Estimated by a model fitted to DFT

Fd-3m YNi2(100)/Pm-3n Mo3Ge(111) interface; ML-estimated r2SCAN+rVV10; W_sep 3.74 J/m2
P63/mmc Tc(10-10)/Fm-3m Al(100) interface; ML-estimated r2SCAN+rVV10; W_sep 4.19 J/m2
P63/mmc TaS2(0001)/P63/mmc NiSb(10-10) interface; ML-estimated r2SCAN+rVV10; W_sep 0.57 J/m2
C2/m HgCdO2(100)/I4/mmm Dy2O2Te(101) interface; ML-estimated r2SCAN+rVV10; W_sep 1.2 J/m2
P4/mmm TaRu(101)/Pnma Cr3C(010) interface; ML-estimated r2SCAN+rVV10; W_sep 5.48 J/m2
P4/mmm Sr2Nb5O9(001)/I4/mcm Hf2Si(101) interface; ML-estimated r2SCAN+rVV10; W_sep 2.12 J/m2
R-3m B13C2(01-12)/P3121 BaZnO2(0001) interface; ML-estimated r2SCAN+rVV10 (remark: this method failed a lab check: work of separation); W_sep 2.3 J/m2
P63/mmc AuSn(10-11)/P4132 Mo3Al2C(100) interface; ML-estimated r2SCAN+rVV10; W_sep 2.67 J/m2
Cmcm ScGe2(010)/I-42m Cu2CdSnS4(001) interface; ML-estimated r2SCAN+rVV10 (remark: this method failed a lab check: work of separation); W_sep 1.61 J/m2
C2/m Ni3Sn4(100) on I41md NbAs(103); ML-estimated r2SCAN+rVV10; W_sep 2.19 J/m2
Fm-3m NiSi2(111)/R-3m RbHoO2(10-11) interface; ML-estimated r2SCAN+rVV10 (remark: this method failed a lab check: work of separation); W_sep 0.68 J/m2
P21/c MoO2(10-1)/P63/mmc Ti3Al(10-10) interface; ML-estimated r2SCAN+rVV10; W_sep 4.81 J/m2
Fm-3m ThP(100)/P63/mmc Cr2AlC(0001) interface; ML-estimated r2SCAN+rVV10; W_sep 3.12 J/m2
I4/m Zr5Te4(100)/Immm Li2PdO2(001) interface; ML-estimated r2SCAN+rVV10 (remark: this method failed a lab check: work of separation); W_sep 0.56 J/m2
Fd-3m MgAl2O4(111)/Pnma LaBO3(011) interface; ML-estimated r2SCAN+rVV10; W_sep 2.8 J/m2
I4/m Ti5Se4(110) on Pm-3m TbMg(100); ML-estimated r2SCAN+rVV10; W_sep 2 J/m2